Estimated by a model fitted to DFT

Within estimated r2SCAN+rVV10, Fm-3m Ag(100) on C2/m Ni3Sn4(100) is found to have a work of separation of 2.1 J/m².

Y$_{4}$C$_{5}$(110) [Pbam] on a Hf(10$\bar{1}$0) [P6$_{3}$/mmc] substrate was studied in estimated r2SCAN+rVV10, where its work of separation equals 2.9 J/m².

NbGa$_{3}$(001) [I4/mmm] on a Nb$_{3}$Ge(100) [Pm$\bar{3}$n] substrate was studied in estimated r2SCAN+rVV10, where its work of separation equals 3.6 J/m².

Within estimated r2SCAN+rVV10, V$_{2}$AlC(0001) [P6$_{3}$/mmc] on a SrMg$_{2}$Bi$_{2}$(10$\bar{1}$1) [P$\bar{3}$m1] substrate (remark: this method failed a lab check: work of separation) is found to have a work of separation of 1.9 J/m².

Within estimated r2SCAN+rVV10, CoCr$_{2}$O$_{4}$(100) [Fd$\bar{3}$m] on a SrS$_{2}$(001) [I4/mcm] substrate is found to have a work of separation of 2.1 J/m².

Within estimated r2SCAN+rVV10, FeNi$_{3}$(100) [Pm$\bar{3}$m] on a Si$_{3}$Ge(110) [P$\bar{4}$m2] [diamond structure (100)] substrate (remark: this method failed a lab check: work of separation) is found to have a work of separation of 4 J/m².

Within estimated r2SCAN+rVV10, CoGe$_{2}$(111) [Cmce] on an Ag(110) [Fm$\bar{3}$m] substrate is found to have a work of separation of 1.8 J/m².

Within estimated r2SCAN+rVV10, CoAl(100) [Pm$\bar{3}$m] on a KCl(110) [Fm$\bar{3}$m] substrate (remark: this method failed a lab check: work of separation) is found to have a work of separation of 0.8 J/m².

Pm-3m TaIr3(111) on C2/m TaTe2(20-1) was studied in estimated r2SCAN+rVV10, where its work of separation equals 1.6 J/m².

Within estimated r2SCAN+rVV10, Nb$_{5}$Te$_{4}$(100) [I4/m] on a Pb(110) [Fm$\bar{3}$m] substrate is found to have a work of separation of 0.5 J/m².

Within estimated r2SCAN+rVV10, P63/mcm Hf5Ge3(10-10) on I4/mmm Sr2TiO4(001) (remark: this method failed a lab check: work of separation) is found to have a work of separation of 2 J/m².

Within estimated r2SCAN+rVV10, Fm-3m Cu(110) on Cmcm ScGe(010) is found to have a work of separation of 2.3 J/m².